Estimated by a model fitted to DFT

Si2N2O [Cmc21], F on O's site next to S on O's site | ML-predicted DFT-HSE06 | binding energy Eb (F_{O}• + S_{O}× ⇌ (F_{O}-S_{O})•, positive if bound) 0.22 eV
ZnSe, H–O complex (Hᵢ–Oᵢ) | ML-estimated DFT-HSE06 | binding energy Eb (EF at the CBM, positive if bound) 0.28 eV
4H-SiC [#186], Ga–Ga complex (Ga_{C}–Ga_{Si}) | estimated DFT-HSE06 | binding energy Eb (neutral pair from neutral constituents, positive if bound) 1.41 eV
rutile GeO₂ [#136], Ag–vacancy complex (Ag_{Ge}–Vac_{O}) | ML-predicted DFT-HSE06 | binding energy Eb (neutral pair from neutral constituents, positive if bound) 5.54 eV